# Output of a DFT surrogate for materials that may not exist

glassy Tb₀.₂₈As₀.₁₃S₀.₅₉ | ML-HSE06 (remark: a learned potential made the glass) | predicted bandgap energy with band tails omitted 2.93 eV
melt-quenched amorphous W₀.₆₁As₀.₃₉ | ML-r²SCAN+rVV10 (remark: a learned potential made the glass) | density ρ 13.52 g/cc
glassy Hf₀.₆₇Ti₀.₂₂Sc₀.₁₁O₁.₉₄₅ | ML-r²SCAN with HSE06's shift (remark: a learned potential made the glass; this method failed a lab check) | predicted Tauc gap 4.35 eV
TaAl3 on α-Ga2O3(0001) | ML-r²SCAN | interface energy E_int -3.18 J/m²
Hf1 Pt5 Zn2 (101) surface (space group I4/mmm, No. 139) | ML-r²SCAN | surface formation energy 1.96 J/m²
Ba1 In1 La1 S4 (space group P2₁/m, No. 11), evaluated at temperature T = 300 K | ML-r²SCAN+rVV10 | isotopically pure κph 0.93 W m⁻¹ K⁻¹
N3 Sc2 Y1 (space group P3̄m1, No. 164), interstitial H, defect formation energy minimized over growth conditions | ML-r²SCAN with HSE06 band edges (remark: further charges may be stable) | energy of defect formation with the Fermi level at the gap centre 0.74 eV
Mg0.875Hg0.125Se/In0.0625Al0.9375As0.125P0.875 on GaAs(001) | ML-HSE06 + spin-orbit coupling (remark: this method failed a lab check) | valence band discontinuity ΔEv (positive if higher in Mg₀.₈₇₅Hg₀.₁₂₅Se) -0.63 eV
Gd3Ga (space group Pm-3m) | ML-r²SCAN | ΔEf -0.33 eV/atom
Nb1 O4 Rh1 (space group Cmcm, No. 63), neutral vacancy on the Rh sublattice, Rh-rich conditions | ML-r²SCAN | E_form 3.10 eV
glassy Zn₀.₄₇Ga₀.₄₆P₀.₀₇O₁.₃₃₅ | ML-r²SCAN+rVV10 (remark: a learned potential made the glass) | formation energy per atom -1.89 eV/atom
La9 Ru9 Sn2 Ta3 Y1 (space group Cmmm, No. 65) | ML-r²SCANh | predicted band gap 0.00 eV